Approximate values from a learned model (not calculations):

ML-r2SCAN predicts that a (011)-oriented orthorhombic EuZnSn surface (Pnma) has a r²SCAN adsorption energy of O of -1.5 eV.
an ML model of the study of adsorption in HSE06 (starting from r2SCAN's structures) gives the (010) surface of Cu2ZnGeSe2Te2 (Pmn21) an adsorption energy E$_{ads}$ of H at the HSE06 level of 1.1 eV.
an ML model of the study of adsorption in HSE06+D4 (starting from r2SCAN's structures) gives the (11-21) surface of Li2ThPt3 (P6/mmm) an energy change on oxygen adsorption using the HSE06 hybrid functional with Grimme's D4 dispersion of -1.9 eV.
an ML model of the study of adsorption in HSE06 (starting from r2SCAN's structures) gives a (110)-oriented cubic Cu$_{2}$MnSn surface (Fm$\bar{3}$m) an E$_{ads}$ of OH (HSE06) of -0.3 eV.
ML-RPBE gives the (001) surface of Li4Dy3Ag6Sn6 (P2/m) a RPBE adsorption energy of H of 0.0 eV.
ML-RPBE predicts that the (0001) surface of DyMn6Pd6 (P6/mmm) has a RPBE adsorption energy of C of 2.6 eV.
ML-RPBE predicts that a (11$\bar{2}$2)-oriented hexagonal AlSi$_{3}$C$_{3}$ surface (P6$_{3}$/mcm) has a *OH adsorption energy ΔE from RPBE of -1.5 eV.
ML-RPBE gives a (210)-oriented orthorhombic ScNiGa surface (Pnma) a RPBE adsorption energy of H of -0.7 eV.
an ML model of the study of adsorption in HSE06 (starting from r2SCAN+rVV10's structures) predicts that a (101)-oriented tetragonal ScAl surface (P4/mmm) has an E$_{ads}$ of CO (HSE06) of -1.9 eV.
ML-r2SCAN predicts that a (10$\bar{1}$1)-oriented rhombohedral Nb$_{5}$VRh$_{3}$C$_{3}$ surface (R$\bar{3}$m) has a r²SCAN adsorption energy of CH$_{3}$ of -0.3 eV.
ML-RPBE gives the (110) surface of PdCo (Pm-3m) a *OH adsorption energy ΔE from RPBE of 0.1 eV.
an ML model of the study of adsorption in HSE06 (starting from r2SCAN+rVV10's structures) gives a (001) slab of αII-VO(PO$_{4}$) an E$_{ads}$ of CO (HSE06) of -0.1 eV.
ML-RPBE gives a (11$\bar{2}$0)-oriented hexagonal Mo$_{6}$C$_{5}$ surface (P6$_{3}$/mmc) a *OH adsorption energy ΔE from RPBE of -1.2 eV.
an ML model of the study of adsorption in HSE06 (starting from r2SCAN+rVV10's structures) gives a (10$\bar{4}$)-oriented monoclinic SrAsS$_{3}$ surface (P2$_{1}$/c) an adsorption energy E$_{ads}$ of S at the HSE06 level of 0.7 eV.
ML-RPBE gives a (21$\bar{3}$)-oriented triclinic Y$_{4}$AsSe$_{3}$ surface (P$\bar{1}$) a RPBE adsorption energy of N of 0.4 eV.
ML-RPBE gives a (010)-oriented monoclinic La$_{2}$Rh$_{25}$ThAsSe$_{27}$ surface (Cm) a *CO adsorption energy ΔE from RPBE of -1.5 eV.